Machine-learning estimates, not calculations

formula & space group & case & functional & remark & result \\
\hline
HfSiO4 & I41/amd & Be on Hf's site next to interstitial C & surrogate DFT-HSE06 & shallow levels aren't counted & E(−/2−) - E$_{VBM}$ 4.9 eV \\
MgO & Fm-3m & Fe on Mg's site next to Sr on Mg's site & estimated DFT-HSE06 & - & binding energy for neutral pair from neutral constituents (positive if bound) 0.15 eV \\
wurtzite zinc(II) oxide & P6$_3$mc & carbon substituting for oxygen next to a hydrogen interstitial & ML-predicted DFT-HSE06 & - & binding energy for C$_\text{O}$ (q = 0) + H$_\text{i}$ (q = +1) → (C$_\text{O}$-H$_\text{i}$) (q = +1) (positive if bound) 0.46 eV \\
ordered Hf$_{0.5}$Zr$_{0.5}$O$_2$ & Pc & manganese substituting for zirconium next to a nitrogen interstitial, an ordered alloy & ML-estimated DFT-HSE06 & - & binding energy for Mn$_\text{Zr}$ (q = -1) + N$_\text{i}$ (q = 0) → (Mn$_\text{Zr}$-N$_\text{i}$) (q = -1) (positive if bound) 0.88 eV \\
α-quartz germanium oxide & - & boron diffusing interstitially, q = -1 & ML-predicted DFT-r2SCAN & - & migration barrier 2.12 eV \\
baddeleyite (zirconium oxide) & - & vacancy on the oxygen sublattice next to a lithium interstitial & surrogate DFT-HSE06 & shallow levels aren't counted & E$_{CBM}$ - E(0/−) 0.17 eV \\
cubic Sc2O3 & Ia-3 & Sc on O's site next to Sn on Sc's site & ML-predicted DFT-HSE06 & - & binding energy for neutral pair from neutral constituents (positive if bound) 2.59 eV \\
zinc-blende indium(III) phosphide & - & gallium substituting for phosphorus next to a chromium interstitial & ML-DFT-HSE06 & - & binding energy for neutral pair from neutral constituents (positive if bound) 1.63 eV \\